- BiZnO<sub>2</sub>F in P2<sub>1</sub>/m: ML-hybrid DFT (HSE06) estimated band gap 4.23 eV
- Ca3Ta2O8 in I41/a: ML-hybrid DFT (HSE06) energy of formation -3.15 eV/atom